Formula	Space group	System	Theory	Result
Zr2Ti3V(SeO4)6	P1	-	ML-r²SCAN+U	conduction-band effective mass 16.6 m_e
AlGaZnO4	P4122	at T = 300 K	ML-DFT-r2SCAN	monoisotopic lattice thermal conductivity 21.1 W/mK
Ir2H10Br2N2	P21/c	-	ML-r²SCAN+rVV10	hole effective mass mp* 2.05 m_e
Au13Rh3Pd3MnHf4	P4/mmm	-	ML-r²SCAN+D4	shear modulus 53 GPa